Output of a DFT surrogate for materials that may not exist.

Task: estimate the ML-r²SCAN result for TiB6Mo5 in Cmmm.
Answer: intraband plasma frequency 5.26 eV

Task: estimate the ML-r²SCAN result for GdFe2Si2 in I4/mmm.
Answer: intraband plasma frequency 3.89 eV

Task: estimate the ML-r²SCAN result for BTa2O6 in P21/c (temperature: 300).
Answer: κL (avg., isotopically pure, 300 K, r2SCAN-BTE) 9.5 W m-1 K-1

Q: What does ML-r²SCAN give for Hg3La5P3O5Br2 in P4/nmm?
A: The modulus of elasticity in shear is 28.2 GPa.

Task: estimate the ML-r²SCAN+U result for PuNiPbO6 in P-31c.
Answer: conduction-band effective mass 5.4 mₑ

Task: estimate the ML-r²SCAN result for Y8P3S4 in C2/m.
Answer: modulus of elasticity in shear 55 GPa

Task: estimate the ML-r²SCAN result for a dilute V solute in Rh in Fm-3m.
Answer: solution energy relative to the elemental solute -1.73 eV

Task: estimate the ML-HSE06 + spin-orbit coupling result for the junction between In0.4375Ga0.5625P0.3125Sb0.6875 and GaAs0.0625Sb0.9375, (001) orientation, at the in-plane lattice constant of InP (remark: this method failed a lab check).
Answer: VBM of In0.4375Ga0.5625P0.3125Sb0.6875 relative to GaAs0.0625Sb0.9375 -0.16 eV

Q: What does ML-r²SCAN+rVV10 give for an Au(001) coating on MoSi-terminated Mo3Si(001) (A15 structure) (remark: this method failed a lab check)?
A: The work of separation is 3.12 J m⁻².

Task: estimate the ML-r²SCAN+U+rVV10 result for SnCrF7 in P2/c.
Answer: formation energy -2.82 eV per atom

Task: estimate the ML-r²SCAN with HSE06 band edges result for an Ir-on-N substitution in InN in P63mc (remark: further charges may be stable).
Answer: transition level ε(0/-1) measured from the VBM 0.95 eV

Task: estimate the ML-r²SCAN+rVV10 result for monolayer BiOBr in contact with TiC(100).
Answer: Wad (unrelaxed) 0.33 J m⁻²

Q: What does ML-r²SCAN+rVV10 give for AlVSb4Pt14 in Pmmm?
A: The modulus of elasticity in shear is 55 GPa.

Task: estimate the ML-r²SCAN result for the (010) surface of NdSiBi3Ru6 in Pc.
Answer: surface formation energy 1.14 J m⁻²

Task: estimate the ML-r²SCAN result for Pa2SrO6 in P-31m.
Answer: ion-clamped dielectric constant 3.88

Q: What does ML-r²SCAN give for La8Ni2Ir in C2/m?
A: The modulus of elasticity in shear is 12.4 GPa.

Task: estimate the ML-r²SCAN+rVV10 result for monolayer Sb2Te3 in contact with V(100).
Answer: Wad (unrelaxed) 4.94 J m⁻²

Q: What does ML-r²SCAN give for the (111) surface of TaZr in Cmmm?
A: The surface formation energy is 1.94 J m⁻².

Task: estimate the ML-r²SCANh result for MoSrO4 in I41/a.
Answer: total (electronic + ionic) dielectric constant 9.2

Q: What does ML-r²SCAN with HSE06's shift give for a-Ge0.52Si0.39Nb0.09O2.045 (remark: a learned potential made the glass; this method failed a lab check)?
A: The estimated optical band gap Eg from the Tauc plot is 5.29 eV.

Task: estimate the ML-r²SCAN result for Nb4FeCoC2 in Pmmm.
Answer: intraband plasma frequency 2.51 eV

Q: What does ML-r²SCAN give for HfCdPbCaO6 in Pm?
A: The modulus of elasticity in shear is 68 GPa.

Q: What does ML-r²SCAN with hybrid band edges give for a-Sc0.9Lu0.1O1.5/monolayer MoS2 (remark: a learned potential made the glass; this method failed a lab check)?
A: The CBO (barrier for electrons) is 2.89 eV.

Q: What does ML-r²SCAN give for Li4GeIrO6 in C2?
A: The conduction-band effective mass is 8.2 mₑ.